Estimates, from a fitted model

Each compound, then its ML-estimated melting temperature [K]
CrNiN2 is 1700
S$_{0.1}$Li$_{0.9}$ is 630
Eu$_{2}$GeO$_{5}$ (#15) is 1900
Zr$_{5}$Al$_{3}$ is 1900
BrO is 270
EuO$_{2}$ is 2100
Ni3Bi2SeS is 990
PrFe$_{2}$ is 1300
K$_{2}$WI$_{6}$ is 780
Co$_{5}$Si$_{3}$ is 1600
Cr2Si17 is 1300
SnCl$_{4}$ is 290
Na8SnO6 is 1400
ScPb$_{3}$ is 950
Si$_{0.3}$Sn$_{0.7}$ is 690
LuBr$_{3}$ is 1200
Li$_{7}$Tl$_{2}$ is 700
PrSn is 1800
Li$_{4}$In$_{2}$Se$_{5}$ is 1100
In$_{2}$Cl$_{6}$ (#167) is 720
NbS$_{4}$ is 900
K0.2Tl0.8Br is 660
Dy0.8Tb0.2S1.007O0.015 is 2400
Na2ZrCl6 (Fm-3m) is 860
Hg$_{2}$Co is 830
AlS is 1400
Ag3NdCl6 is 740
Gd$_{2}$O$_{2}$(CrO$_{4}$) is 1800
Li3SmCl6 (R-3) is 830
MgO$_{4}$ is 820
OsIn3 is 1300
Na$_{2}$Ga$_{4}$Ge$_{2}$S$_{11}$ is 1000